Within ML-r2SCAN+rVV10, double-layer Bi2TeO6 (remark: this method failed a lab check) is found to have a work of separation of 0.536 J/m².

Within ML-r2SCAN+rVV10, C15K11Cl2N3O2S (space group P-1) is found to have an estimated band gap of 2.38 eV.

Within ML-r2SCAN+U, NiV3(PO4)4 (space group P-6c2) is found to have a bulk modulus of 114 GPa.

Within ML-r2SCAN+rVV10 with HSE06 band edges, zirconium disulfide monolayer on a PtTe electrode (remark: this method failed a lab check) is found to have an electron barrier of 0.29 eV.